Estimates, from a fitted model

For each compound: ML-estimated fundamental gap [eV]; ML-estimated Debye temperature [K]; ML-estimated compression modulus [GPa]; ML-estimated fusion temperature [K]; ML-estimated average atomic volume [Å³]
GeSeS 2.55 194 17.9 909 26.3
Sn2SbS1.57Se0.43I3 [Cmcm] 1.54 147 21.2 684 33.2
Li6Hg3P4S16 2.88 243 33.4 907 21.1
Al0.87B0.13N 5.83 936 214 2162 10.07
cubic CsTiPS4 [Fd-3m] 1.55 203 20.9 930 26.0
In4S3 1.01 225 34.1 933 25.3
Bi0.6As1.4Te3 0.37 173 38.5 730 29.8
EuCuO3 1.10 418 163 1577 11.28
Cu0.15Ga1.5Al0.5S3 2.87 322 49.4 1341 21.3
Cs0.25Rb0.75TmCdTe3 1.75 140 20.2 1302 35.4
Tb0.03Dy0.97As5 [P21/m] 0.53 266 61 1161 22.6
Sr3Ga2As4 1.14 259 48.0 1485 26.7
Zn(NH3)2I2 4.17 185 14.8 563 16.55
Mg4Sb3 0.73 229 37.7 1219 26.5
Cu0.59Ga0.575Ge0.3864Zn0.0336S2 2.43 327 60 1224 19.90
Si0.68Ge0.32 1.02 507 89 1450 20.8
HgHfN2 1.99 251 138 1760 14.43
Ni2BeCrSe6 0.42 254 58 1136 18.66
Na2Ga4SiO9 4.83 440 79 1501 12.65
Cs4Sn3BaI12 1.62 115 12.9 806 47.1
LiBi3Cl1.67Br0.33O4 3.19 217 49.3 1048 17.99
triclinic Cs2Na0.08Li1.92SiO4 [P-1] 5.77 286 43.8 1159 16.05
Ga2ZnCl8 5.68 170 12.4 439 27.6
Ba3Sn1.46Bi1.54Se8 1.32 188 40.4 1233 30.3
BaGaS2Cl 3.51 228 34.0 1186 26.4
Hf0.99Cu0.01S2 2.00 231 38.4 1813 22.3
Li3AlPAs 2.14 480 47.0 1482 16.95
NaNd(SO3)2 5.56 346 52 1049 13.85
Bi(CuTe)3 0.39 162 35.4 915 24.5
Mg2.61Pt0.39O4 3.12 625 155 2037 10.13
ScNi0.5Cu0.5Ca0.05O2 [R-3m] 3.20 486 155 2030 11.99
Rb2NiN2 1.15 197 27.9 903 22.7